Estimated by a model fitted to DFT

[ML-estimated r2SCAN+rVV10] Ni3P(110) with a Nb3Au(111) overlayer: work of interfacial separation = 3.7 J m-2
[ML-estimated r2SCAN+rVV10] ThCl4(001) with a ScNiSb(100) overlayer: work of interfacial separation = 0.8 J m-2
[ML-estimated r2SCAN+rVV10] Ag3PS4(010) with a Bi2O2Se(101) overlayer: work of interfacial separation = 0.5 J m-2
[ML-estimated r2SCAN+rVV10] Cmcm FeAl6(100) on P-4m2 InGaSb2(112) [zincblende (110)] (remark: this method failed a lab check: work of separation): work of interfacial separation = 1.2 J m-2